Estimated by a model fitted to DFT

Task: estimate the estimated r2SCAN+rVV10 result for B35 CoSn (20-21)/orthorhombic ZrSi (001).
Answer: work of separation 2.74 J/m²

Task: estimate the estimated r2SCAN+rVV10 result for MAX-phase Ti2GaN (0001)/tetragonal BAsO4 (100) (remark: this method failed a lab check: work of separation).
Answer: work of separation 3.98 J/m²

Task: estimate the estimated r2SCAN+rVV10 result for rhombohedral Ni3S2 (10-11)/orthorhombic FeAl3Si2 (001).
Answer: work of separation 2.12 J/m²

Q: What does estimated r2SCAN+rVV10 give for D8m W5Si3 (110)/cubic V3Sn (110)?
A: The work of separation is 5.78 J/m².

Task: estimate the estimated r2SCAN+rVV10 result for P63/mmc Ru(0001) on I4/mcm Ir3Si(001).
Answer: work of separation 5.54 J/m²

Task: estimate the estimated r2SCAN+rVV10 result for cubic LaMg2 (111)/hexagonal TaB2 (0001).
Answer: work of separation 3.86 J/m²

Task: estimate the estimated r2SCAN+rVV10 result for cubic BaNbO3 (100)/cubic GaAs (100) (remark: this method failed a lab check: work of separation).
Answer: work of separation 1.47 J/m²

Q: What does estimated r2SCAN+rVV10 give for hexagonal ZrB2 (10-11)/trigonal ZrS2 (0001) (remark: this method failed a lab check: work of separation)?
A: The work of separation is 0.97 J/m².

Q: What does estimated r2SCAN+rVV10 give for CaF2-type NiSi2 (110)/B35 CoSn (20-21)?
A: The work of separation is 2.23 J/m².

Q: What does estimated r2SCAN+rVV10 give for I4/mmm MoSi2(001) on P-421m BaS3(001) (remark: this method failed a lab check: work of separation)?
A: The work of separation is 1.32 J/m².

Task: estimate the estimated r2SCAN+rVV10 result for body-centered cubic Na (110)/cubic SrF2 (111) (remark: this method failed a lab check: work of separation).
Answer: work of separation 0.29 J/m²

Task: estimate the estimated r2SCAN+rVV10 result for tetragonal TaMoN (001)/hexagonal Sr (10-10).
Answer: work of separation 1.16 J/m²

Q: What does estimated r2SCAN+rVV10 give for marcasite-type NiSb2 (010)/rhombohedral Ni3S2 (10-11)?
A: The work of separation is 1.22 J/m².

Q: What does estimated r2SCAN+rVV10 give for tetragonal Ti4O5 (100)/tetragonal YSi2 (001)?
A: The work of separation is 2.11 J/m².

Task: estimate the estimated r2SCAN+rVV10 result for tetragonal CoPt (100)/hexagonal Nb4AlC3 (0001).
Answer: work of separation 5.27 J/m²

Task: estimate the estimated r2SCAN+rVV10 result for rutile-type IrO2 (100)/cubic Li2S (110) (remark: this method failed a lab check: work of separation).
Answer: work of separation 1.66 J/m²

Task: estimate the estimated r2SCAN+rVV10 result for tetragonal CuAl2 (101)/trigonal BaMg2Bi2 (10-11) (remark: this method failed a lab check: work of separation).
Answer: work of separation 0.99 J/m²

Task: estimate the estimated r2SCAN+rVV10 result for P4/mbm Nb3Si2(100) on I4/mmm Ba2ZrS4(001) (remark: this method failed a lab check: work of separation).
Answer: work of separation 1.78 J/m²

Task: estimate the estimated r2SCAN+rVV10 result for Fm-3m LiF(100) on Fd-3m Mg2GeO4(110).
Answer: work of separation 0.58 J/m²

Q: What does estimated r2SCAN+rVV10 give for 4H SiC(11-20) on Fm-3m LiH(100)?
A: The work of separation is 1.54 J/m².

Q: What does estimated r2SCAN+rVV10 give for antifluorite Rh2P (110)/orthorhombic LaGaO3 (001) (remark: this method failed a lab check: work of separation)?
A: The work of separation is 1.36 J/m².

Q: What does estimated r2SCAN+rVV10 give for tetragonal CoSn2 (110)/rhombohedral Ti8C5 (0001)?
A: The work of separation is 3.49 J/m².

Q: What does estimated r2SCAN+rVV10 give for hexagonal K3As (0001)/tetragonal Ga2AsP (100) [zincblende (110)]?
A: The work of separation is 0.47 J/m².

Q: What does estimated r2SCAN+rVV10 give for monoclinic TiS3 (001)/orthorhombic SrCO3 (101)?
A: The work of separation is 0.27 J/m².

Task: estimate the estimated r2SCAN+rVV10 result for Pm-3m YPt3(100) on Pnma SrNbO3(010).
Answer: work of separation 3.12 J/m²

Q: What does estimated r2SCAN+rVV10 give for P-3m1 TiTe2(0001) on F-43m CdTe(110) (remark: this method failed a lab check: work of separation)?
A: The work of separation is 0.21 J/m².

Q: What does estimated r2SCAN+rVV10 give for Fe2P-type Pd2Si (0001)/cubic ZrO2 (111) (remark: this method failed a lab check: work of separation)?
A: The work of separation is 1.21 J/m².

Task: estimate the estimated r2SCAN+rVV10 result for the SrSnO3 (001)–Cu (001) interface (remark: this method failed a lab check: a work of adhesion's change between two substrates).
Answer: work of separation 1.6 J/m²

Task: estimate the estimated r2SCAN+rVV10 result for I4/mmm TiGa3(112) on P63/mmc Ti2AlC(0001).
Answer: work of separation 3.86 J/m²

Task: estimate the estimated r2SCAN+rVV10 result for B2 SmRh (110)/orthorhombic IrGe (101).
Answer: work of separation 3.02 J/m²

Q: What does estimated r2SCAN+rVV10 give for cubic YZn (100)/tetragonal MoO2 (001)?
A: The work of separation is 3.91 J/m².

Q: What does estimated r2SCAN+rVV10 give for Pm-3m KHgF3(100) on Fm-3m Ar(100)?
A: The work of separation is 0.15 J/m².